At the ML-r2SCAN+rVV10 level, KBa2NaAg6Ge2Te10 [P-1] shows a distance to the next conduction band of 0.4 eV.

At the ML-r2SCAN+rVV10 level, Ag3InFeTe4 [P-43m] shows a distance to the next conduction band of 0.3 eV.

At the ML-r²SCAN level, TaFe11La6O28 [C2, monoclinic] shows a distance to the next conduction band of 0.1 eV.

At the ML-r2SCAN+rVV10 level, SnCsIBr2 [P4/mmm, tetragonal] shows a distance to the next conduction band of 0.2 eV.

At the ML-r²SCAN level, MoCaBaO6 [P312, trigonal] shows a distance to the next conduction band of 0.3 eV.

According to ML-r2SCAN+rVV10, B6H10ClP3 [C2/c, monoclinic] has a distance to the next conduction band of 0.0 eV.

At the ML-r2SCAN+rVV10 level, PaHCl6 [R3] shows a distance to the next conduction band of 0.1 eV.

According to ML-r2SCAN+rVV10, AgNbO7S2 [Cmcm, orthorhombic] has a distance to the next conduction band of 0.0 eV.

At the ML-r²SCAN level, Na2SrThF8 [I-4m2] shows a distance to the next conduction band of 0.1 eV.

According to ML-r²SCAN, BaNaB3O6 [C222_1, orthorhombic] has a distance to the next conduction band of 0.8 eV.

At the ML-r²SCAN level, Hf15Ca8Li2Si2O43 [P6_122, hexagonal] shows a distance to the next conduction band of 0.1 eV.

At the ML-r²SCAN level, NdAlGe2O7 [P21/c] shows a distance to the next conduction band of 1.2 eV.

At the ML-r2SCAN+rVV10 level, FrHBr2 [Immm] shows a distance to the next conduction band of 1.3 eV.

According to ML-r²SCAN, Cd10O13B3I3 [Cc, monoclinic] has a distance to the next conduction band of 1.9 eV.

According to ML-r²SCAN, BaLa2PoO8 [P-1, triclinic] has a distance to the next conduction band of 2.0 eV.

At the ML-r2SCAN+rVV10 level, P2Te3 [P21/c] shows a distance to the next conduction band of 0.0 eV.

At the ML-r2SCAN+rVV10 level, Au2BiMn2CsSe2O2 [R3, rhombohedral] shows a distance to the next conduction band of 0.5 eV.

According to ML-r2SCAN+rVV10, CaCsBrCl2 [P4/mmm, tetragonal] has a distance to the next conduction band of 0.1 eV.

At the ML-r2SCAN+rVV10 level, InScBa2Te5 [Cmc2_1, orthorhombic] shows a distance to the next conduction band of 0.1 eV.

At the ML-r2SCAN+rVV10 level, Ge13H14O3P [P-1, triclinic] shows a distance to the next conduction band of 0.2 eV.

At the ML-r²SCAN level, UPbSr2O6 [Fm-3m, cubic] shows a distance to the next conduction band of 0.2 eV.

According to ML-r²SCAN, PtZn3Sm4Ba4O15 [P6_3mc, hexagonal] has a distance to the next conduction band of 0.0 eV.

At the ML-r2SCAN+rVV10 level, C6H18BrN3O7S [P31c, trigonal] shows a distance to the next conduction band of 0.4 eV.

At the ML-r²SCAN level, LiK5F6 [C2/m, monoclinic] shows a distance to the next conduction band of 2.6 eV.